MgZrSnO4(10-1) surface (space group P21/c); ML-r2SCAN+U; surface energy: 0.59 J/m2
hafnium nitride chloride (space group Cc); ML-r2SCAN and r2SCAN+rVV10; clamped-ion dielectric permittivity ε(∞): 4.87
amorphous Si47Ge25Co19Te9 oxide; ML-r2SCAN with HSE06's shift (remark: a learned potential made the glass; this method failed a lab check); estimated band gap energy by the Tauc method: 4.68 eV
Fe9SiO13 (space group I-4m2); ML-r2SCAN+U; estimated E_g: 0.62 eV
NbO(TaO4) (space group Cc); ML-DFT (r2SCAN); clamped-ion dielectric permittivity ε(∞): 4.96
Ag2SnHgSeS5 (space group P-1); ML-HSEsol; E_form: -0.20 eV atom⁻¹
CuMg2AlS4 (space group Pmn21), Ni on Cu's site; an ML model of the study of a defect (r2SCAN, against HSE06's band edges) (remark: further charges may be stable); defect formation enthalpy at mid-gap E_F under the growth conditions most favourable to the defect: 0.52 eV
Si0.9375Ge0.0625/Ge heterojunction, strained to Si (001); ML-HSE06 + SOC (remark: this method failed a lab check); valence band discontinuity ΔE_v (positive if higher in the first layer): -1.00 eV